Throughout this document, values are a machine-learned model's estimates of what the named functional would produce, not calculations or measurements. Some random noise has been added.

The segregation energy (best interface site versus semiconductor bulk, negative values favour pile-up) obtained with ML-r2SCAN for Bi on a host lattice site at the boundary between Si(110) and a film of YGe (remark: an idealized interface) is -1.4 eV.
In ML-r2SCAN+rVV10, the interfacial work of separation associated with Ta(110) bonded to Ti5Si3(10-10) (Mn5Si3 structure) with a sheet density of 5.3e14 C atoms per cm² in between (remark: this method has passed no lab check, and failed one on pairs that react) is 4.20 J/m².
Property: interfacial work of separation (both surfaces relaxed, impurity retained by the one that binds it more strongly); system: X2 oxyorthosilicate-type Y2SiO5(-111) coated with Au(111), with a sheet density of 2.6e14 Cr atoms per cm² at the boundary (remark: not checked against measurements); ML-r2SCAN value: 1.1 J/m2.
Turning to the first-neighbour pair formed by one C atom in an interstitial position and interstitial Cu in Ge (Fd-3m) (remark: all defects neutral), the ML-HSE06 binding energy amounts to 1.4 eV.
Next is a film of Cd(0001) on B-ended AlB2(0001) (aluminium diboride structure) with Si at 0.86 monolayer coverage at the interface (remark: this method has passed no lab check, and failed one on pairs that react), where ML-r2SCAN+rVV10 puts the impurity-modified work of separation at about 0.90 J/m².
Applied to an interstitial Na atom and substitutional Hf on the Ti site on neighbouring sites in TiO2 (P42/mnm), ML-HSE06 gives the complex binding energy (sum of the two neutral formation energies minus that of the neutral pair) as 0.7 eV.
Question: For substitutional Sb at the junction of PdSi and Si(110) (remark: an idealized interface), what is the interface segregation energy (referenced to the dopant inside the semiconductor, negative if the best interface site attracts it) in ML-r2SCAN? Answer: -0.9 eV.
